Estimates, from a fitted model

For each compound: ML-estimated bulk modulus B [GPa]; ML-estimated formation enthalpy [eV atom⁻¹]; ML-estimated thermal conductivity k [W/(m K)]; ML-estimated elastic modulus [gigapascals]
Ti3GeSi: 137, -0.76, 14.6, 227
TiSiO4: 173, -3.20, 6.1, 241
W1.14Mo0.86N: 365, -0.28, 22.3, 351
Ni2AlNd3Ge3: 94, -0.82, 9.8, 123
YBa2Sr3O7: 89, -3.17, 1.44, 125
Ru3Mo2TaK: 123, -0.08, 18.8, 152
SrCd4Sb12: 38.4, -0.16, 1.34, 47.3
Ni23Cl6: 120, -0.24, 30.0, 128
Fe0.85Ni0.15: 146, 0.00, 68, 181
ZnF3 (C2/c): 34.7, -2.07, 3.82, 61
TiZnF6: 22.0, -3.26, 3.03, 68
Li3CrSbIr: 68, -0.43, 2.28, 92
CrH2: 100, -0.05, 20.6, 173
Eu3Sb4S8.64Se0.36 (Pnma): 38.8, -1.13, 0.94, 46.6
AsAu: 63, 0.03, 11.1, 54
Bi2Zn2Yb: 46.0, -0.41, 1.92, 49.7
ZnCs4P2: 15.7, -0.52, 0.70, 16.9
InNiMn2: 96, -0.12, 10.2, 118
In2Sn2O7: 202, -1.91, 4.38, 225
Au2GdGe2 (I4/mmm): 102, -0.52, 18.8, 89
Ba0.9Sr0.1IF: 35.5, -3.19, 1.18, 39.6
Y0.992La0.008As0.994V0.006O4: 141, -2.71, 10.4, 154
NaRu4Sb12: 99, -0.24, 2.17, 117
Mo2Ru (Pmmn): 280, 0.04, 22.3, 262
Hf2P: 150, -1.11, 14.9, 223
Ni2ReLiH12: 35.0, -0.02, 3.91, 58
As10S3: 18.8, -0.08, 2.11, 31.2
Zn0.81Fe0.19S: 71, -0.93, 4.25, 80
CrMn2LuPr2O10: 160, -2.94, 2.03, 181
Li2Zr3Ni6AsPd: 136, -0.57, 8.3, 139
Re3O: 352, -0.35, 26.6, 392
CeGe4Fe2O12: 121, -2.15, 3.12, 131